Estimates for ideal, clean interfaces

We ran ML-estimated r²SCAN+rVV10 on the ZrGe2(010)/BaB2Se6(001) interface (remark: this method failed a lab check: work of separation) and found that its interfacial work of separation is 1.47 J/m^2.
When Pb(111) on InTaO4(010) (wolframite structure) is calculated with ML-estimated r²SCAN+rVV10 (remark: this method failed a lab check: a work of adhesion's change between two substrates), the interfacial work of separation is 0.67 J/m^2.